Approximate values: calculated results with some random noise added.

The short answer is that the approximate r2SCAN E(2+/0) - E<sub>VBM</sub> for Ag on Zn's site next to N on O's site in wurtzite ZnO (P63mc) is -0.64 eV.
Q: What is the approximate HSE06 E(2−/4−) - E<sub>VBM</sub> for a defect pair of a phosphorus substitutional on silicon and a boron substitutional on silicon in hafnium silicate (HfSiO<sub>4</sub>) (I4<sub>1</sub>/amd, No. 141) (remark: some electrons of B_Si–P_Si(-4) may be the host's own; B_Si–P_Si(-4) may not be converged)? A: about 6.95 eV.
For a defect pair of fluorine at an interstitial site and an iron substitutional on gallium in gallium nitride (GaN) (remark: Fe_Ga–F_i(+1) can rearrange into a lower defect; Fe_Ga–F_i can rearrange into a lower defect), the E(+/0) - E<sub>VBM</sub> expected from approximate HSE06 is about 0.53 eV.
Question: For vanadium (V, which isn't a vacancy) on Si's site next to interstitial C in 4H-SiC (P63mc), what is the E(2+/+) - E<sub>VBM</sub> in approximate r2SCAN? Answer: 0.17 eV.
